Machine-learned estimates follow: all values approximate what the named method would give, and none is a calculation or measurement. Some random noise has been added.

Here the association energy (neutral defects, positive = bound) for a vacancy of Zn next to Sc on Zn's site in InGaZnO4 (P2/m, an ordered alloy) is given by ML-estimated HSE06 as 2.9 eV.
At the ML-estimated r2SCAN level, the relaxed separation energy per unit area for TiN(001) in contact with pseudobrookite-type Ta3N5(110) across an interface containing Cl at 4.4 atoms per nm² (remark: not checked against measurements) is 0.2 J/m2.
Going by ML-estimated r2SCAN, the bulk-to-interface segregation energy for an interstitial W atom at the interface of Ge(111) with an overlayer of Hf2Ga3 (remark: an idealized interface) should be -3.0 eV.
The table lists the ML-estimated HSE06 binding energy for neutral defects (positive if bound) for a nearest-neighbor Na$_{\mathrm{i}}$–Cu$_{\mathrm{i}}$ pair in rock salt magnesium oxide as 1.30 eV.
The ML-estimated r2SCAN data give the dopant segregation energy for an interstitial Fe atom at the plane of contact between PdSn4 (relaxed from COD 1536196) and Si(110) (remark: an idealized interface) as about -1.6 eV.
The ML-estimated r²SCAN+rVV10 value of the film-substrate work of separation (including relaxation, with the impurity remaining on the surface where it is more stable) for the TiN(001)/Hf-ended orthorhombic perovskite-type SrHfO3(101) stack with 0.38 ML of C between the layers (remark: this method failed a lab check: a work of adhesion's change between two substrates) is 0.5 J/m2.
The predicted interfacial work of separation (both surfaces relaxed, impurity retained by the one that binds it more strongly) for the Cr(110)-on-SiO2(111) (α-cristobalite type) interface carrying B at 0.72 monolayer coverage (remark: not checked against measurements), using ML-estimated r2SCAN, is 0.2 J/m2.
Within ML-estimated r2SCAN, the segregation energy (negative when the best interface site is more stable than a site inside the semiconductor) for B substituting for Si at the Cu/Si(110) interface (remark: an idealized interface) comes to -0.7 eV.
Q: What is the ML-estimated r2SCAN interface segregation energy (referenced to the dopant inside the semiconductor, negative if the best interface site attracts it) for an interface between YGe and Ge(100) containing substitutional Sb on the Ge site (remark: an idealized interface)? A: -1.1 eV.
With the ML-estimated HSE06 functional, the pair binding energy (positive if bound) for neutral defects for a vacancy of O next to interstitial Cu in HfSiO4 (I41/amd) works out to 3.21 eV.
The entry for an interstitial Pd atom at the Si(100) face beneath a layer of RhSn2 (relaxed from COD 1523795) (remark: an idealized interface) records the ML-estimated r2SCAN interface segregation energy (referenced to the dopant inside the semiconductor, negative if the best interface site attracts it) as -1.8 eV.
Our ML-estimated r2SCAN estimate of the interface segregation energy (referenced to the dopant inside the semiconductor, negative if the best interface site attracts it) for the Al_i defect at the interface of Ge(100) with an overlayer of Ta5Si3 (remark: an idealized interface) is -3.0 eV.
For Y3Si5 (AlB2 type with ordered vacancies) on SiGe(100) with one Co atom in an interstitial position at the interface (remark: an idealized interface), we find the ML-estimated r2SCAN segregation energy per dopant atom to be -1.1 eV.
